MgCdS2 (space group Pna21) by ML-HSEsol -> static permittivity 7.3
rhombohedral ZnCuO₂ (space group R3̄m) by ML-hybrid DFT (HSE06) -> static permittivity 14.0
9R-cesium nickel fluoride by ML-r2SCAN+U and HSE06 -> static permittivity 5.93
orthorhombic Mn₂Nd₂S₅ (space group Cmc2₁) by ML-r2SCAN and PBEsol+U -> static permittivity 22.1
trigonal TaLaRa₂O₆ (space group P3̄m1) by ML-PBE0 -> static permittivity 43.1
triclinic Pt₁₅Pd₇SrBa₈O₄₅ (space group P1) by ML-DFT (r2SCAN) -> static permittivity 14.7
triclinic NiAgF₆ (space group P1̄) by ML-r2SCAN+U+rVV10 and HSE06 -> static permittivity 6.6
Na2SrTiO4 (space group C2/c) by ML-r2SCAN+U, with HSE06's ε∞ -> static permittivity 8.1
tetragonal TiBaP₂ (space group I4̄2d) by ML-HSEsol -> static permittivity 21.1
monoclinic BiY₃O₆ (space group P2₁) by ML-DFT (r2SCAN) -> static permittivity 18.8
rhombohedral ThMgN₂ (space group R3̄m) by ML-r2SCANh -> static permittivity 44.3
rhombohedral Ag₃GdSe₃ (space group R3̄) by ML-r2SCAN and r2SCAN+rVV10 -> static permittivity 16.6
hexagonal Al₁₁KO₁₇ (space group P6₃/mmc) by ML-DFT (r2SCAN) -> static permittivity 9.1
orthorhombic Be₂MgCaS₄ (space group P222₁) by ML-DFT (r2SCAN) -> static permittivity 9.9
K2(NO2)(NO3) (space group P21/m) by ML-DFT (r2SCAN) -> static permittivity 5.01
rhombohedral HgCs₂Sb₄TeS₈ (space group R3m) by ML-r2SCAN and r2SCAN+rVV10 -> static permittivity 36.1
orthorhombic MnInO₃ (indium manganite) (space group Pnma) by ML-r2SCAN+U, with HSE06's ε∞ -> static permittivity 23.3
K4U3PuO12 (space group P-421m) by ML-r2SCAN+U and HSE06 -> static permittivity 18.9
orthorhombic Al₈Ba₂S₁₃ (space group Cmcm) by ML-DFT (r2SCAN) -> static permittivity 10.9
monoclinic ordered Zn₀.₅Cd₀.₅Bi₂O₄ (space group C2/c) by ML-r2SCANh -> static permittivity 28.8
orthorhombic SrGe₆N₈ (space group Imm2) by ML-DFT (r2SCAN) -> static permittivity 16.8
rhombohedral BiDy₃K₄S₈ (space group R3̄m) by ML-r2SCAN and r2SCAN+rVV10 -> static permittivity 15.1
trigonal BaLaO₄B (space group P3m1) by ML-DFT (r2SCAN) -> static permittivity 16.0
monoclinic In₃Mg₃Pb₃Na₂KSe₁₂ (space group P2/m) by ML-DFT (r2SCAN) -> static permittivity 35.3